To the reader: each result here is what a machine-learned model estimates the named functional would give, not a calculation or measurement. Some random noise has been added.

The short answer is that the ML-r²SCAN segregation energy (energy change on moving the dopant from inside the semiconductor to its most stable interface site) for the Mn interstitial at the junction of Li and Si(001) (remark: an idealized interface) is -0.7 eV.
Next is an overlayer of W(110) on ZrN(001) (rock salt type) with 6.0 atoms of Cr per square nanometre at the buried interface (remark: this method has passed no lab check, and failed one on pairs that react), where ML-r2SCAN+rVV10 puts the work of separation after relaxation at about 4.2 J/m2.
The value we adopt for the ML-r²SCAN dopant segregation energy (positive if the dopant prefers the semiconductor interior to every interface site) of a single B interstitial located at the Si(001)/amorphous Al₀.₆Ti₀.₄O₁.₇ boundary (remark: an idealized interface; a learned potential made the glass) is -1.5 eV.
[ML-HSE] The trapping energy (energy released when the neutral cluster binds one more neutral interstitial) for interstitial S added to the vacancy-dopant cluster Be4V in diamond cubic silicon is 6.2 eV.
The ML-r²SCAN prediction for the work of separation of Sn(100) on TaN(110) (rock salt structure) with 1.38 ML of O between them (remark: not checked against measurements) is 0.2 J/m2.
Within ML-HSE, the binding energy (positive if they attract) (between neutral defects) for an oxygen monovacancy adjacent to hafnium in an interstitial position in wurtzite BeO comes to about 1.90 eV.
Applied to Ru in an interstitial position neighboring Ta in an interstitial position (Ru_i–Ta_i) in cubic zinc(II) sulfide, ML-HSE gives the binding energy (positive if they attract) (between neutral defects) as 3.2 eV.
Next is a layer of Ir(111) on a substrate of Al-terminated Ti₃AlC₂(0001) (312 MAX type) with 14.1 atoms of O per square nanometre sandwiched between them (remark: this method has passed no lab check, and failed one on pairs that react), where ML-r2SCAN+rVV10 puts the work of adhesion (energy per area to part the interface into relaxed surfaces, leaving the impurity where the energy is lower) at 3.56 J/m2.
For the work of separation (relaxed, with the impurity staying on whichever surface gives the lower energy) for an overlayer of Mo(110) on Pd₂Si(10-11) (Fe2P type) with 1 ML of O at the buried interface (remark: not checked against measurements), the ML-r²SCAN value is 0.4 J/m2.
For reference, the ML-r²SCAN interface segregation energy for one Cu atom in an interstitial position at the junction of amorphous Mg₀.₈Al₀.₂O₁.₁ and Si(001) (remark: an idealized interface; a learned potential made the glass) is 0.13 eV.
The association energy (energy cost of separating the pair) for neutral defects obtained with ML-HSE for the vacancy-Bi pair (VAs–BiAs) in zinc-blende AlAs is about 0.9 eV.
ML-HSE complex binding energy (> 0 is attractive) for neutral defects for W on Ge's site next to interstitial C in zinc-blende SiGe (F-43m, an ordered alloy): 2.14 eV.
The E_bind for neutral defects (positive means attraction) that ML-HSE assigns to the complex formed by vanadium in an interstitial position and substitutional Br on the O site in bixbyite In2O3 (Ia-3) is -0.8 eV.
